ML estimates for known or invented materials (not first-principles results)

With ML-HSE06, we obtain for a (10-17) slab of YRbTe<sub>2</sub> [#166] (from the bulk band edges) an IP of 4.38 eV.